Surrogate-model predictions

surrogate r2SCAN+rVV10 gives the rhombohedral Y2C (10-14)/rock-salt HgPo (110) interface a work of separation of 2.42 J/m².